Estimated by a model fitted to DFT

| formula | theory | remark | W_sep [J m⁻²] |
|---|---|---|---|
| P6/mmm NbAu2(10-10) on Fm-3m Ir2P(110) | ML-estimated r2SCAN+rVV10 | - | 4.43 |
| antifluorite Na2O(111) covered by orthorhombic KCuO2(010) | ML-estimated r2SCAN+rVV10 | - | 0.53 |
| fcc Au(111) covered by hexagonal Co(0001) | ML-estimated r2SCAN+rVV10 | - | 3.05 |
| Fd-3m LuRh2(111) on I4/mmm Ca4P2O(001) | ML-estimated r2SCAN+rVV10 | this method failed a lab check: work of separation | 2.18 |
| P63/mmc Mg(0001) on P4/nmm SnO(001) | ML-estimated r2SCAN+rVV10 | this method failed a lab check: work of separation | 0.36 |
| tetragonal Cu2CdSiTe4(110) covered by sulvanite-type Cu3TaTe4(110) | ML-estimated r2SCAN+rVV10 | - | 0.56 |
| WC-type MoP(10-10) covered by 1T'-MoTe2(001) | ML-estimated r2SCAN+rVV10 | - | 0.56 |
| tetragonal Sr4As2O(001) covered by fcc Ni(110) | ML-estimated r2SCAN+rVV10 | this method failed a lab check: work of separation | 1.7 |
| P4/mmm FePt(101) on Cmcm HfTe5(010) | ML-estimated r2SCAN+rVV10 | - | 0.85 |
| tetragonal ZnSnP2(110) covered by C15 YPt2(110) | ML-estimated r2SCAN+rVV10 | this method failed a lab check: work of separation | 1.99 |
| tetragonal Pb2ZrTiO6(110) [perovskite (100)] covered by defect chalcopyrite ZnIn2Se4(001) | ML-estimated r2SCAN+rVV10 | - | 1 |
| trigonal BaSb2O6(11-20) covered by orthorhombic PdF4(010) | ML-estimated r2SCAN+rVV10 | - | 1.53 |
| orthorhombic LaRh(010) covered by tetragonal MoSi2(101) | ML-estimated r2SCAN+rVV10 | - | 2.84 |
| Pnma SrZrO3(010) on R-3 Ba2BiSbO6(01-12) | ML-estimated r2SCAN+rVV10 | - | 1.6 |
| hexagonal Pt2Si3(10-10) covered by L12 ThRh3(110) | ML-estimated r2SCAN+rVV10 | - | 4.43 |
| ZrN(001)–Re(0001) interface | ML-estimated r2SCAN+rVV10 | this method has passed no lab check, and failed one on pairs that react | 3.12 |
| tetragonal CoPt(100) covered by Td-WTe2(001) | ML-estimated r2SCAN+rVV10 | - | 1.36 |
| fcc Co(110) covered by orthorhombic ScGe(010) | ML-estimated r2SCAN+rVV10 | - | 2.87 |
| orthorhombic SrHfO3(010) covered by Cu3Au-type PaIr3(110) | ML-estimated r2SCAN+rVV10 | this method failed a lab check: work of separation | 2.31 |
| HfO2(010) [Pbca] covered by orthorhombic GeAsSe(001) | ML-estimated r2SCAN+rVV10 | - | 0.53 |
| cubic TiRu(110) covered by orthorhombic Ti3B4(001) | ML-estimated r2SCAN+rVV10 | - | 3.75 |
| hexagonal Mg(10-10) covered by hcp Er(10-10) | ML-estimated r2SCAN+rVV10 | - | 1.81 |
| Pbcn W2C(101) on P42/mnm NiF2(100) | ML-estimated r2SCAN+rVV10 | this method failed a lab check: work of separation | 1.3 |
| trigonal Ho2O2Se(01-11) covered by monoclinic As2Te3(001) | ML-estimated r2SCAN+rVV10 | - | 0.42 |